# Learned estimates of DFT results for possibly hypothetical materials

| Compound | Symmetry | Case | Functional | Remark | Result |
|---|---|---|---|---|---|
| triclinic Cd2Cr3As3 | P-1, #2 | - | ML-r2SCAN | - | estimated band gap 0.00 eV |
| monoclinic Ba2Cu2S3 | C2/m, #12 | interstitial H (H_i) | an ML model of the study of a defect (r2SCAN+rVV10, against HSE06's band edges) | further charges may be stable | defect's formation energy in mid-gap, under the growth that favours it 1.25 eV |
| Y3SnPd7Pb | C2/m | - | ML-r2SCAN | - | formation energy -0.78 eV per atom |
| monolayer ZrS2 on Tl(0001) | - | - | ML-r2SCAN+rVV10 | - | unrelaxed work of separation 0.64 J/m² |
| CaGd3Ir4O14 | R-3m | (21-31) surface | ML-r2SCAN | - | surface energy 1.50 J/m² |
| rhombohedral silver indium oxide | R-3m, #166 | Ag_i diffusion, ion charge: 1, path: the easiest | ML-HSE06 on a learned potential's paths | - | migration barrier 0.03 eV |
| monoclinic RbNbO(P2O7) | P2_1/c, #14 | I replacing O (I_O) | ML-HSE06 | further charges may be stable | transition level above valence band (0/-1) 4.33 eV |
| Si0.62Zr0.21Al0.17O1.123N0.528 glass | - | - | ML-r2SCAN with HSE06's shift | a learned potential made the glass; this method failed a lab check | estimated Tauc gap 4.04 eV |